Estimated by a model fitted to DFT

{"formula": "m-hafnium oxide", "case": "pair made of an As substitutional on Hf and a Sr substitutional on Hf (As_Hf–Sr_Hf)", "xc": "ML-estimated HSE06", "remark": "shallow levels aren't counted", "transition level above valence band (+1/-1) [eV]": 1.18}
{"formula": "antiferrodistortive strontium titanate", "case": "pair made of an Ag substitutional on Ti and a Mn substitutional on Sr (Ag_Ti–Mn_Sr)", "xc": "ML-HSE06", "remark": "shallow levels aren't counted", "transition level above valence band (+3/+2) [eV]": 0.29}
{"formula": "ceria (CeO2)", "sg": "Fm-3m, #225", "case": "pair made of an As substitutional on Ce and a C substitutional on O (As_Ce–C_O)", "xc": "ML-estimated HSE06", "remark": "shallow levels aren't counted", "transition level above valence band (+7/+5) [eV]": 1.3}
{"formula": "cubic indium oxide", "case": "pair made of a Mo substitutional on In and interstitial K (Mo_In–K_i)", "xc": "estimated HSE06", "remark": "shallow levels aren't counted", "transition level above valence band (+3/+2) [eV]": 1.97}
{"formula": "beta-silicon nitride", "sg": "P63/m, #176", "case": "pair made of a Mg substitutional on Si and an Y substitutional on Si (Mg_Si–Y_Si)", "xc": "ML-estimated HSE06", "remark": "shallow levels aren't counted", "transition level above valence band (+1/0) [eV]": 0.36}
{"formula": "magnesium oxide (MgO)", "sg": "Fm-3m, #225", "case": "pair made of a Nb substitutional on Mg and interstitial Li (Nb_Mg–Li_i)", "xc": "surrogate HSE06", "remark": "shallow levels aren't counted", "transition level above valence band (+4/+3) [eV]": 2.13}
{"formula": "w-aluminum nitride", "case": "pair made of a Fe substitutional on Al and an O substitutional on N (Fe_Al–O_N)", "xc": "ML-estimated HSE06", "remark": "shallow levels aren't counted", "transition level above valence band (0/-2) [eV]": 5.42}
{"formula": "ordered Hf0.5Zr0.5O2", "sg": "Pc, #7", "case": "pair made of a Fe substitutional on Hf and a native O interstitial (Fe_Hf–O_i), alloy with ordered site occupancy", "xc": "ML-predicted HSE06", "remark": "shallow levels aren't counted", "transition level above valence band (0/-1) [eV]": 1.3}